stannite Cu2HgSnS4, substitutional Co on the Hg site; ML-r2SCAN with HSE06 band edges (remark: further charges may be stable); transition level above valence band (+1/0): 0.18 eV